None of the values below was calculated or measured; each is a machine-learned estimate of what the named method would yield. Some random noise has been added.

This section concerns substitutional P at the SiGe(110) face beneath a layer of Sc (remark: an idealized interface), whose segregation energy (best interface site versus semiconductor bulk, negative values favour pile-up) in ML-predicted r2SCAN is about -2.05 eV.
Applied to monolayer MoTe2 containing the Co adatom and the P-on-Mo substitution as nearest neighbours, ML-predicted HSE06 gives the defect-pair binding energy (all species neutral, positive for attraction) as 3.3 eV.
What does ML-predicted HSE06 give for the binding energy of litharge-type SnO containing the Ta_Sn substitutional defect and Cl at a site normally held by O as nearest neighbours (remark: all defects neutral)? 0.02 eV.
The ML-predicted HSE06 prediction for the defect-pair binding energy of the first-neighbour pair formed by S occupying one O site and the Sb_O substitutional defect in SnO (remark: all defects neutral) is -0.1 eV.
The ML-predicted r2SCAN functional places the interfacial segregation energy for substitutional Sb on the Si site at the junction of Mo and Si(001) (remark: an idealized interface) at -0.09 eV.
The ML-predicted HSE06 prediction for the pair binding energy (neutral charge states, negative if unbound) of Sr on the Hf sublattice immediately neighbouring the Zn-on-Hf substitution in hafnon, HfSiO4 is -1.10 eV.
According to ML-predicted r2SCAN, the bulk-to-interface segregation energy for substitutional Ga on the Si site at the buried interface of TiIr3 (relaxed from COD 1523588)-covered Si(001) (remark: an idealized interface) equals -1.1 eV.
The value we adopt for the ML-predicted r2SCAN segregation energy (negative when the best interface site is more stable than a site inside the semiconductor) of a single Pd interstitial at the Pd (fcc)/Si(110) interface (remark: an idealized interface) is -2.0 eV.
Question: For TiN(001) bonded to α-MoB-type MoB(112) with N at 0.44 monolayer coverage in between (remark: not checked against measurements), what is the work of separation in ML-predicted r2SCAN? Answer: 0.82 J/m².
This section concerns a complex of H occupying one O site and Sr at a site normally held by Mg at nearest-neighbour separation in rock-salt MgO (remark: all defects neutral), whose pairwise binding energy in ML-predicted HSE06 is 0.32 eV.
The ML-predicted HSE06 result for the pair stabilization energy (energy saved by combining two neutral defects into a neutral complex) of a pair of adjacent defects in Hf0.5Zr0.5O2 in hafnia's polar orthorhombic form, with Hf and Zr in alternate (001) planes comprising the Y_Zr substitutional defect and the As-on-O substitution is about 0.5 eV.
We report the ML-predicted r2SCAN dopant segregation energy (best interface site relative to the semiconductor interior, negative if the interface is preferred) for one B atom in place of a host Si atom placed at the Os (hcp)-on-Si(001) interface (remark: an idealized interface) as -0.35 eV.
The ML-predicted HSE06 value of the neutral-pair binding energy (positive when the pair is more stable than its separate neutral parts) for the nearest-neighbour pair of one As atom in place of a host O atom and the N interstitial in SnO2 is about 3.4 eV.
Q: What is the ML-predicted r2SCAN+rVV10 work of separation after relaxation for Cu(111) on MoO2(010) (tugarinovite structure) with O at an areal density of 5.0 nm^-2 between them (remark: this method has passed no lab check, and failed one on pairs that react)? A: 1.11 J/m2.
For a film of Au(111) on YOF(0001) (rhombohedral oxyfluoride structure) with 2.0 F atoms per square nanometre at the interface (remark: this method failed a lab check: a work of adhesion's change between two substrates), the relaxed work of separation (cost per unit area of detaching the film, with the impurity on the more favourable face) expected from ML-predicted r2SCAN+rVV10 is 0.8 J/m².
For the nearest-neighbour configuration of the Sb-on-O substitution and the Ag interstitial in ZrSiO4, we find the ML-predicted HSE06 neutral-pair binding energy to be 4.1 eV.
For the defect-pair binding energy of the nearest-neighbour configuration of Cl at an interstitial site and the Al monovacancy in AlAs (F-43m) (remark: all defects neutral), ML-predicted HSE06 yields 2.68 eV.
Our ML-predicted r2SCAN+rVV10 estimate of the work of separation after relaxation for a layer of Ag(111) on a substrate of corundum-type Al2O3(0001) with 3.7e14 atoms/cm² of N sandwiched between them (remark: this method failed a lab check: a work of adhesion's change between two substrates) is 0.6 J/m².
